Surrogate-model predictions

Mo(110)/diamond-type C(001) stack / ML-predicted r2SCAN+rVV10 (remark: this method failed its lab check) / work of separation: 4.22 J/m²
Pmmn TaNi3(010) on I41/amd Mo2N(101) / ML-predicted r2SCAN+rVV10 / work of separation: 5.62 J/m²
orthorhombic Cu3Sn(100) on a tetragonal NiF2(110) substrate / ML-predicted r2SCAN+rVV10 (remark: this method failed a lab check: work of separation) / work of separation: 0.65 J/m²
face-centered cubic Pt(110) on a B32 LiGa(111) substrate / ML-predicted r2SCAN+rVV10 / work of separation: 3.85 J/m²